Formula, Space group, System, Theory, Remark, Result
film of trigonal CaCd₂Sb₂(0001) on cubic LiBr(100), -, -, ML-r2SCAN+rVV10 with HSE06 band edges, -, valence band offset Ev(CaCd₂Sb₂) − Ev(LiBr) 3.45 eV
tetragonal Ca₂Ge₇O₁₆, "P4̄b2, No. 117", aluminum-on-germanium substitution, ML-HSE, further charges may be stable, (0/-1) thermodynamic transition level above the valence band edge 1.14 eV
"cubic Fe(100) grown on cubic Bi₄Si₃O₁₂(100), fit 4", -, -, ML-r2SCAN+rVV10, this method failed a lab check, interfacial work of separation 1.58 J/m^2
"interface of β-AlGaO₃ with β-Ga₁.₂₅Al₀.₇₅O₃, strained to β-Al₁.₅In₀.₅O₃ (001)", -, -, an ML model of a dielectric-dependent hybrid with spin–orbit coupling, this method failed a lab check, conduction band offset Ec(β-Al₀.₇₅Ga₁.₂₅O₃) − Ec(β-AlGaO₃) -0.27 eV
β-Ga₂O₃(100)/MoAl₅ interface, -, -, ML-r²SCAN, -, interfacial energy γ -3.10 J/m^2
tetragonal I₅In₄Tl, "I4/m, No. 87", -, ML-r2SCAN+rVV10, -, effective mass of holes 0.268 m0
rhombohedral Ag₈Hf₅Si₅V₂, "R3m, No. 160", -, ML-r²SCAN, -, room-temperature resistivity 62 μΩ-cm
monoclinic PbSn₅(001) surface, "C2/m, No. 12", -, ML-r²SCAN, -, work function 4.08 eV